Predictions of a model fitted to DFT for possibly hypothetical materials:

When TaFe2SeC2 (P63/mmc, #194) is calculated with ML-r2SCAN, the shear modulus is 76 GPa.
We ran ML-r2SCAN on La2Ag2O5 (C2/m, #12) and found that its ΔE_f is -2.08 eV per atom.
When Fr5NaPoS2 (P4/mmm) is calculated with ML-r2SCAN+rVV10, the ΔE_f is -1.12 eV per atom.
When a Fe3Os/a-HfO2 stack is calculated with ML-r2SCAN (remark: a learned potential made the glass; this method failed a lab check), the WF_eff is 4.28 eV.
When Y3Pd7Au2 (P4/mmm, #123) is calculated with ML-r2SCAN+rVV10, the ΔE_f is -0.86 eV per atom.
When the (110) surface of LiAlSi2As4 (P-42c, #112) is calculated with ML-r2SCAN, the surface energy σ is 0.70 J m-2.
When F-43m BeSe(110) on I-42d CuInTe2(110) is calculated with ML-r2SCAN+rVV10 (remark: this method failed a lab check), the interfacial work of separation is 0.27 J m-2.
We ran ML-r2SCAN with HSE06 band edges on a Ba-on-F antisite in ordered Ba0.5Sr0.5F2 (P4/mmm, #123) (remark: further charges may be stable) and found that its (0/−) charge transition level above the VBM is 7.89 eV.
When Ba3MoN4 (Pbca) is calculated with ML-r2SCAN, the ion-clamped dielectric constant is 5.38.
When non-crystalline B0.97Hf0.03Ox is calculated with ML-r2SCAN+rVV10 (remark: a learned potential made the glass), the formation energy is -2.61 eV per atom.
We ran ML-r2SCAN on LuCuThS4 (P4122) and found that its electron effective mass is 0.62 m₀.
When the (010) surface of Ba3MgIn3 (Immm, #71) is calculated with ML-LDA, the surface energy σ is 0.49 J m-2.